Neither calculated nor measured, every value below is a machine-learned model's estimate of what the named method would find. Some random noise has been added.

For P on N's site next to Si on Ga's site in wurtzite GaN (P63mc), the association energy (positive = bound) for neutral pair from neutral constituents expected from ML-predicted HSE06 is about 0.82 eV.
With ML-predicted HSE06, the Eb for neutral defects (> 0 is attractive) for interstitial Hf next to interstitial Mn in wurtzite GaN (P63mc) is about 1.8 eV.
If you need the E_bind for neutral pair from neutral constituents (positive = bound) for Al at an interstitial site adjacent to a Se atom occupying a Si lattice site in zinc-blende Si0.5Ge0.5 (F-43m, ordered alloy structure), ML-predicted HSE06 gives 1.5 eV.
At the ML-predicted HSE06 level, the binding energy (positive if they attract) (between neutral defects) for interstitial Na next to interstitial Ru in zinc-blende SiGe (F-43m, an ordered alloy) is 0.9 eV.
The ML-predicted r2SCAN number for the dopant segregation energy of Ti at an interstitial site at the junction of V$_3$Ge (relaxed from COD 1538974) and Si (110) (remark: an idealized interface) is about -2.3 eV.
For the segregation energy per dopant atom of an extra Mo atom between lattice sites at the interface that Si (110) forms with VN (rock salt) (remark: an idealized interface), ML-predicted r2SCAN yields about -1.4 eV.
Using ML-predicted r²SCAN+rVV10, we find that the film-substrate work of separation (including relaxation, with the impurity remaining on the surface where it is more stable) for Os (0001) on BeO (11$\bar{2}$0) (wurtzite structure) with 1.4e15 S atoms per square centimetre trapped beneath the film (remark: this method failed a lab check: a work of adhesion's change between two substrates) is 0.28 J/m².
